Learned estimates of DFT results (not first-principles results)

- K2LiP (potassium lithium phosphide) (P63/mmc, no. 194): ML-HSE predicted bandgap energy 1.3 eV
- LaNdTl2In4O12 (P1, no. 1): ML-HSE (remark: 4f levels left out) predicted bandgap energy 2.4 eV
- Ag2Bi2US6 (silver bismuth uranium sulfide) (Fmmm, no. 69): ML-HSE predicted bandgap energy 1.7 eV
- ordered Ba2SiTe2.5Se1.5 (I-4m2, no. 119): ML-G0W0 with spin-orbit coupling predicted bandgap energy 2.4 eV
- RbPrSe4 (rubidium praseodymium selenide) (P4/nbm, no. 125): ML-HSE (remark: 4f levels left out) predicted bandgap energy 1.4 eV
- Ca2P2Se6 (R-3, no. 148): ML-G0W0 with spin-orbit coupling predicted bandgap energy 3.7 eV
- Ag7Nb(SO4)6 (R-3, no. 148): ML-HSE predicted bandgap energy 3.2 eV
- LiLuO2 (lithium lutetium oxide) (C2/c, no. 15): ML-HSE predicted bandgap energy 6.1 eV
- Te4O9 (R-3, no. 148): ML-G0W0 with spin-orbit coupling predicted bandgap energy 4.1 eV
- Au-Zn-Fe compound AuZnFe2 (I-42d, no. 122): ML-HSE06 with spin-orbit coupling predicted bandgap energy 0.0 eV
- Cu2CdSnTe4 (Immm): ML-HSE predicted bandgap energy 0.0 eV
- ordered Sr0.5Ca0.5O2 (C2, no. 5): ML-G0W0 with spin-orbit coupling predicted bandgap energy 6.4 eV